Estimates only: a machine-learned model predicted what each named method would give, and no value below is a calculation or measurement. Some random noise has been added.

Q: What is the estimated r2SCAN dopant segregation energy (best interface site relative to the semiconductor interior, negative if the interface is preferred) for an interface between NbNi3 and Si(111) containing Sn on a host lattice site (remark: an idealized interface)? A: -0.2 eV.
For rock salt-type TiN(110) covered first with 6.8e14 atoms/cm² of Si and then with Ta(110) (remark: not checked against measurements), estimated r2SCAN gives the separation energy per unit area (after relaxation, impurity kept on the side that minimizes the energy) as about 3.0 J/m².
In this work, the dopant segregation energy (best interface site relative to the semiconductor interior, negative if the interface is preferred) for the Na interstitial at the interface of RhTe2 on Ge(110) (remark: an idealized interface) at the estimated r2SCAN level is -1.06 eV.
Estimated film-substrate work of separation (including relaxation, with the impurity remaining on the surface where it is more stable) for the Au(111)-on-PdCoO2(01-12) (delafossite structure) interface carrying 1.0e15 atoms/cm² of Mg (remark: this method has passed no lab check, and failed one on pairs that react) (estimated r2SCAN+rVV10): 3.3 J/m2.
For a system consisting of GaSb containing the Bi-on-Sb substitution and Mg at a site normally held by Ga as nearest neighbours, the estimated HSE06 association energy (energy released on pairing, with all species neutral) is 0.35 eV.
As for a layer of Sb(0001) on a substrate of TiSi2(001) (C54 structure) with O at an areal density of 5.1 nm^-2 sandwiched between them (remark: not checked against measurements), the relaxed work of separation with estimated r2SCAN comes out at about 0.43 J/m2.
Checked the estimated HSE06 pair binding energy (energy of the isolated neutral defects minus that of the neutral pair) for the nearest-neighbour configuration of a single Al interstitial and a single Cr interstitial in CeO2 and got 1.0 eV.
In this work, the capture energy (drop in energy on adding one neutral interstitial to the neutral cluster) for a single Co interstitial held at a vacancy whose nearest neighbours include two In in Ge at the estimated HSE06 level is about 1.9 eV.
Property: neutral binding energy (referenced to the two isolated neutral defects, positive if pairing is favoured); system: Bi occupying one O site next to interstitial Al in SiO2; estimated HSE06 value: about 4.27 eV.
Modelling the NiAl(110)-on-rutile-type MgF2(110) interface carrying 1.1e15 atoms/cm² of O (remark: this method failed a lab check: a work of adhesion's change between two substrates) with estimated r2SCAN+rVV10, one finds that the relaxed separation work (lower of the values for leaving the impurity on the film or on the substrate) is about 0.77 J/m2.
The estimated HSE06 value of the pair binding energy (neutral charge states, negative if unbound) for substitutional Ni on the Ge site in the first coordination shell of a single Sr atom replacing Si in SiGe (F-43m) is 1.83 eV.
For the Ni2B/Si(001) interface with interstitial Hf (remark: an idealized interface), the estimated r2SCAN solute segregation energy (energy with the dopant at its preferred interface site less that with it in the semiconductor) is -2.34 eV.
Within estimated HSE06, the pairing energy (isolated neutral defects minus neutral pair, positive if bound) for P occupying one Te site directly beside F at a site normally held by Te in ZnTe comes to 2.1 eV.
The predicted binding energy (drop in energy from two distant neutral defects to one neutral pair) for Nb at a site normally held by Al as a nearest neighbour of a vacancy on the Al sublattice in θ-Al2O3, using estimated HSE06, is 7.53 eV.
Based on estimated r2SCAN+rVV10, the separation energy per unit area (after relaxation, impurity kept on the side that minimizes the energy) for a layer of Ti(0001) on a substrate of rutile-type ZnF2(100) with 2.7 S atoms per square nanometre sandwiched between them (remark: this method has passed no lab check, and failed one on pairs that react) is estimated at 2.8 J/m².
For the Mo interstitial held at a vacancy whose nearest neighbours include four Se in Si (Fd-3m), the estimated HSE06 interstitial detachment energy (cost of moving the added interstitial far from the cluster, all species neutral) is 0.50 eV.
Based on estimated HSE06, the association energy (energy released on pairing, with all species neutral) for substitutional Bi on the P site with an extra Hf atom between lattice sites as its nearest neighbour in GaP is estimated at about 0.40 eV.
